# Values estimated by a neural network for real and hypothetical materials

Crystal & Symmetry & Theory & Remark & Predicted E_g [eV] \\
\hline
monoclinic Gd12LaTa3O28 & C2/m & ML-hybrid DFT (HSE06) & - & 2.4 \\
monoclinic Au3HSe2O8 & C2/m & ML-hybrid DFT (HSE06) & - & 2.0 \\
SrY3HfN5 & C2/m & ML-hybrid DFT (HSE06) & - & 1.1 \\
tetragonal silver tetraiodozincate & I-4 & an ML model of an optimally tuned hybrid & - & 3.7 \\
orthorhombic TlTbZnTe3 & Cmcm & ML-hybrid DFT (HSE06) & 4f levels left out & 1.7 \\
monoclinic MgTi2CdS6 & C2/c & ML-G0W0 with spin-orbit coupling & - & 2.1 \\
monoclinic La2Y4Sb5N & C2/m & ML-hybrid DFT (HSE06) & - & 0.0 \\
orthorhombic Rb2SbO2(PO4) & Pnma & ML-DD-r2SCANH with spin-orbit coupling & - & 7.0 \\
tetragonal Tl2GeIAt3 & I4mm & ML-hybrid DFT (HSE06) & - & 1.3 \\
GeSiSe3 & C2/m & ML-hybrid DFT (HSE06) & - & 1.4 \\
orthorhombic Y2ZnHgS5 & Imm2 & ML-hybrid DFT (HSE06) & - & 2.0 \\
CsBeVGa6S12 & C2/m & ML-hybrid DFT (HSE06) & - & 2.5 \\
trigonal phosphorus trioxide & P32 & ML-DD-r2SCANH with spin-orbit coupling & - & 5.4 \\
monoclinic Pb4Hf3WO12 & Pm & ML-hybrid DFT (HSE06) & - & 1.4 \\
triclinic Sn2CuMgOs2F14 & P-1 & ML-hybrid DFT (HSE06) & - & 1.3 \\
tetragonal Ac2SnTe & P4/mmm & ML-hybrid DFT (HSE06) & - & 0.0 \\
NaLi2PO4 & Pmn21 & ML-hybrid DFT (HSE06) & - & 7.3 \\
triclinic Cr2Pb3O8(P2O7)2 & P-1 & ML-hybrid DFT (HSE06) & - & 3.1 \\
orthorhombic MgCd2Te2S & Cmc21 & ML-hybrid DFT (HSE06) & - & 2.2 \\
monoclinic Cs7FeNb4Y4O24 & C2 & ML-hybrid DFT (HSE06) & - & 2.7 \\
monoclinic RbLiY4Zn3O10 & P21 & ML-hybrid DFT (HSE06) & - & 4.4 \\
tetragonal K2MnV2O7 & P42/mnm & ML-hybrid DFT (HSE06) & - & 3.6 \\
tetragonal BaNd2PdO5 & I4/mmm & ML-hybrid DFT (HSE06) & 4f levels left out & 3.8 \\
Rb2NpI4Br2 & C2/m & ML-hybrid DFT (HSE06) & - & 2.3 \\
ScBi3Te6 & R3m & ML-HSE06+D3 & - & 1.0 \\
rhombohedral K3Y3SnS8 & R-3m & ML-hybrid DFT (HSE06) & - & 1.8 \\
orthorhombic Al6Sb4C3Se7S2 & Pna21 & ML-hybrid DFT (HSE06) & - & 1.9 \\
cubic Rb2ThSnO6 & Fm-3m & ML-hybrid DFT (HSE06) & - & 0.0 \\
tetragonal TlBiPa2O8 & I-4 & ML-hybrid DFT (HSE06) & - & 2.8 \\
trigonal Cs2SnSb2S6 & P-3 & ML-hybrid DFT (HSE06) & - & 2.0 \\
MnTiO(PO4) & Pm & ML-hybrid DFT (HSE06) & - & 2.9 \\
Cs3Pb2F7 & I4/mmm & ML-hybrid DFT (HSE06) & - & 4.1 \\